## Sc2Ni3Ru in P4/mmm, tetragonal
ML-r2SCAN meta-GGA results
predicted energy band gap: 0.00 eV

## WB2 on diamond(001)
ML-r²SCAN with HSE06 band edges results
remark: this method failed a lab check
n-SBH: 4.58 eV

## BaS3(100) (P-421m) on top of Cu2O(111) (Pn-3m)
ML-r²SCAN+rVV10 with HSE06 band edges results
valence-band edge of BaS3 above that of Cu2O: -0.57 eV

## amorphous W92Hf5Ag3 oxide
ML-r²SCAN with HSE06's shift results
remark: a learned potential made the glass; this method failed a lab check
predicted Tauc optical gap: 3.93 eV

## RbCu3Se2 in C2, monoclinic
ML-HSE06 hybrid DFT results
predicted energy band gap: 1.60 eV

## K4NaSc2AgCl12 in Pc, monoclinic
ML-r²SCAN+rVV10 results
m_h: 9.6 m0

## SnMg2 in P42/mnm
ML-DD-r²SCANH with spin-orbit coupling results
predicted energy band gap: 0.38 eV

## Li6La2AsH9Pd6 in I-4m2, tetragonal
ML-r2SCAN meta-GGA results
ΔH_f: -0.58 eV atom⁻¹

## La3Te2 in I41md, tetragonal, (110) surface
ML-r²SCAN+rVV10 results
E_surf: 0.85 J/m2

## PdCoF4 in P21/c, monoclinic
ML-r²SCAN+U results
remark: without LO-TO splitting
top zone-centre optical mode: 508 cm⁻¹

## Fe in Im-3m, dilute Si solute
ML-r2SCAN meta-GGA results
E_sol relative to the pure solute element: -1.07 eV

## Be7F16 in R-3
ML-r²SCAN+U results
effective mass of electrons: 4.2 m0